Approximate values from a learned model for possibly hypothetical materials (not calculations):

[ML-DFT (r2SCAN)] Au in #194, single tungsten impurity atom: solution energy E_sol (elemental solute reference) = 2.45 eV
[ML-HSE06+SOC] indium antimonide/Cd₀.₆₂₅Mg₀.₃₇₅Te heterojunction (substrate: InSb(110)) (remark: this method failed a lab check): electron barrier from InSb into Cd₀.₆₂₅Mg₀.₃₇₅Te = 0.77 eV
[ML-DFT (r2SCAN)] CaMg₄Cu in #123: estimated band gap = 0.00 eV
[ML-r2SCAN+U] Cr₂Mo₃Se₁₂ in #198: rigidity modulus = 21.1 GPa
[ML-hybrid DFT (HSE06)] LiTa₃S₈ in #15: estimated band gap = 1.18 eV
[ML-r2SCAN with HSE06 band edges] BeMgSi₂P₄ in #82, beryllium-on-magnesium antisite defect, in the growth that favours it most (remark: further charges may be stable): formation energy with the Fermi level at midgap = 0.00 eV
[ML-DFT (r2SCAN)] crystalline Pd₃Sr/a-HfO₂ interface (remark: a learned potential made the glass): unrelaxed W_ad = 2.28 J m-2
[ML-DFT (r2SCAN)] boron aluminum yttrium oxynitride glass (B₀.₆₃Al₀.₂₁Y₀.₁₆O₀.₆N₀.₆) (remark: a learned potential made the glass): total dielectric constant (electronic + ionic) = 8.6
[ML-HSE06+SOC] InAs₀.₉₃₇₅Sb₀.₀₆₂₅/AlAs₀.₆₂₅Sb₀.₃₇₅ heterojunction (substrate: GaSb(110)) (remark: this method failed a lab check): electron barrier from InAs₀.₉₃₇₅Sb₀.₀₆₂₅ into AlAs₀.₆₂₅Sb₀.₃₇₅ = 1.04 eV
[ML-r2SCAN+rVV10] CuNiS₂ in #160: estimated band gap = 0.00 eV
[ML-DFT (r2SCAN)] VMo3Rh4 in Pmmm: Drude plasma frequency = 6.33 eV
[ML-r2SCAN+rVV10 with HSE06 band edges] KAuSe in #63, substitutional nitrogen impurity at the selenium site (remark: further charges may be stable): charge-state transition level (0/1-) referenced to the VBM = 1.73 eV
[ML-DFT (r2SCAN)] ThRh2As in Cmcm: rigidity modulus = 51 GPa
[ML-DFT (r2SCAN)] Al₂Ge₂MoP₄ in #8: formation energy from the elements = -0.38 eV per atom
[ML-DFT (r2SCAN)] La₄Ta₃Ga₂Si₂ in #139 (remark: without LO-TO splitting): ω_max(Γ) = 286 1/cm
[ML-DFT (r2SCAN)] Er2SO6 in P42/mnm, (110) surface (remark: 4f levels left out): ionization potential (IP) = 6.76 eV